# ML estimates for materials that may not exist

formula; space group; functional; compression modulus [GPa]
Pd8Zn7; P21/m; ML-DFT-r2SCAN; 156
ZnNiBa; P4/nmm, tetragonal; ML-r²SCAN+rVV10; 23.6
Ni₃FeCa₂P₂N₂; C222₁, orthorhombic; ML-DFT-r2SCAN; 135
GaTi₄C₃ MAX phase; -; ML-DFT-r2SCAN; 188